IrMg3N3 (space group Cmcm) was studied in ML-DFT-r2SCAN, where its volume-normalised absorption cross-section of a small spherical particle in water over 700–1350 nm equals 9.2 μm²/μm³.

Within ML-DFT-r2SCAN, Al6GeIr2 (space group Immm) is found to have a volume-normalised absorption cross-section of a small spherical particle in water over 700–1350 nm of 4.70 μm²/μm³.

Ca2GeZn5 (space group Cmcm) was studied in ML-DFT-r2SCAN, where its volume-normalised absorption cross-section of a small spherical particle in water over 700–1350 nm equals 5.20 μm²/μm³.

Ag4Ga2Hg4In2Li (space group P2_1/m) was studied in ML-DFT-r2SCAN, where its volume-normalised absorption cross-section of a small spherical particle in water over 700–1350 nm equals 2.20 μm²/μm³.

Within ML-DFT-r2SCAN, TaMnNi2PdPt5 (space group P-3m1) is found to have a volume-normalised absorption cross-section of a small spherical particle in water over 700–1350 nm of 3.83 μm²/μm³.

Ca9La10Y6Al22Ru12 (space group P4/mbm) was studied in ML-DFT-r2SCAN, where its volume-normalised absorption cross-section of a small spherical particle in water over 700–1350 nm equals 5.55 μm²/μm³.

Within ML-DFT-r2SCAN, CaGa20Ir16Mg7 (space group P-43m) is found to have a volume-normalised absorption cross-section of a small spherical particle in water over 700–1350 nm of 5.24 μm²/μm³.

ordered GeGa2.5Al2.5 (space group C2/m) was studied in ML-DFT-r2SCAN, where its volume-normalised absorption cross-section of a small spherical particle in water over 700–1350 nm equals 1.49 μm²/μm³.

MoIn7 (space group Amm2) was studied in ML-DFT-r2SCAN, where its volume-normalised absorption cross-section of a small spherical particle in water over 700–1350 nm equals 2.84 μm²/μm³.

Within ML-r2SCAN+rVV10, TaBMn (space group R-3m) is found to have a volume-normalised absorption cross-section of a small spherical particle in water over 700–1350 nm of 3.87 μm²/μm³.

Within ML-r2SCAN+rVV10, S2SeSn3 (space group P-3m1) is found to have a volume-normalised absorption cross-section of a small spherical particle in water over 700–1350 nm of 2.28 μm²/μm³.

Within ML-DFT-r2SCAN, La3P2Zn4 (space group C2/m) is found to have a volume-normalised absorption cross-section of a small spherical particle in water over 700–1350 nm of 6.44 μm²/μm³.

Within ML-DFT-r2SCAN, CoCuFeY (space group F-43m) is found to have a volume-normalised absorption cross-section of a small spherical particle in water over 700–1350 nm of 4.96 μm²/μm³.

YAg2Rh2Ga2 (space group R-3m) was studied in ML-DFT-r2SCAN, where its volume-normalised absorption cross-section of a small spherical particle in water over 700–1350 nm equals 4.96 μm²/μm³.

Within ML-DFT-r2SCAN, CuNi5 (space group F-43m) is found to have a volume-normalised absorption cross-section of a small spherical particle in water over 700–1350 nm of 3.53 μm²/μm³.

Within ML-DFT-r2SCAN, CoIrGa4 (space group P4/mmm) is found to have a volume-normalised absorption cross-section of a small spherical particle in water over 700–1350 nm of 6.63 μm²/μm³.

Within ML-DFT-r2SCAN, Ga2Ir2MgSr (space group Cmcm) is found to have a volume-normalised absorption cross-section of a small spherical particle in water over 700–1350 nm of 6.26 μm²/μm³.

Within ML-DFT-r2SCAN, Ag4Pt4SnSrY (space group P3m1) is found to have a volume-normalised absorption cross-section of a small spherical particle in water over 700–1350 nm of 5.48 μm²/μm³.

Within ML-DFT-r2SCAN, Ca2Pd4Si3Sn (space group P-4m2) is found to have a volume-normalised absorption cross-section of a small spherical particle in water over 700–1350 nm of 4.25 μm²/μm³.

Ag6Au2Ga (space group C2/m) was studied in ML-DFT-r2SCAN, where its volume-normalised absorption cross-section of a small spherical particle in water over 700–1350 nm equals 2.01 μm²/μm³.

Cu2Hf3Ni9 (space group Immm) was studied in ML-DFT-r2SCAN, where its volume-normalised absorption cross-section of a small spherical particle in water over 700–1350 nm equals 3.70 μm²/μm³.

Cr3Ga3CuNi13 (space group P2) was studied in ML-DFT-r2SCAN, where its volume-normalised absorption cross-section of a small spherical particle in water over 700–1350 nm equals 3.50 μm²/μm³.

CaLaPd2Si4 (space group Amm2) was studied in ML-DFT-r2SCAN, where its volume-normalised absorption cross-section of a small spherical particle in water over 700–1350 nm equals 8.15 μm²/μm³.

Eu4AgBO (space group Cmcm) was studied in ML-DFT-r2SCAN, where its volume-normalised absorption cross-section of a small spherical particle in water over 700–1350 nm equals 9.1 μm²/μm³.